Estimates, from a fitted model

Columns: ML-estimated Young modulus [GPa]; ML-estimated enthalpy of formation from the elements [eV/atom]; ML-estimated volume per atom [Å³ per atom]
Ba3Al2Cl2O5 is 80 -3.25 19.08
Zn10.63Co1.2168Ni1.1232 is 140 -0.16 13.67
cubic Fe0.98Ni0.02 [Im-3m] is 200 0.01 11.83
ErAs2Ru2 is 170 -0.76 16.86
LaNbTaTiZrC5 is 340 -0.79 13.06
Pr2Ge2O7 is 140 -2.89 13.55
MgRh2 is 140 -0.26 15.32
Ag2Se0.92S0.08 is 33 -0.12 20.3
Tl2Pb2O7 [Fd-3m] is 140 -0.94 13.81
TiV4MgLi4 is 64 0.07 16.64
scandium(II) fluoride (ScF2) is 110 -3.69 12.57
MoC is 546 -0.19 10.25
CaCo0.369Ni1.571As1.6Sb0.4 [I4/mmm] is 100 -0.66 17.20
SeS3 is 18 0.00 25.5
cubic AgCdGaSe3 [F-43m] is 47 -0.58 25.6
monoclinic Cs20Sn8Ge3As12 [Cc] is 19 -0.51 39.6
HfBiRh is 150 -0.78 21.0
Zr2V8C9N is 400 -0.67 10.19
Gd2CoAl2O7 is 230 -3.28 11.03
CrMn2Ge is 180 -0.17 12.74
Er0.667Yb0.667Lu0.667Si2Se0.7O6.3 is 160 -3.32 13.79
Cr0.96P0.04N0.97 is 440 -0.72 8.60
cubic Ba0.42Ni4Sb8.55Sn3.45 [Im-3] is 110 -0.28 23.0
C0.25Se0.75 is 20 0.31 23.8
yttrium difluoride (YF2) is 100 -3.74 14.71
cubic MgSi [Pm-3m] is 90 -0.07 18.73
Hf0.91V0.09C is 430 -1.02 12.46
Zr0.4Pt0.6O is 200 -2.05 12.52
O7Zr2Er2 is 230 -3.84 12.96
Ge0.32Sn0.68O2 is 280 -1.97 11.02
tetragonal Si2Nd2Mg [P4/mbm] is 120 -0.74 23.4
Ta0.88V0.12C is 516 -0.70 10.85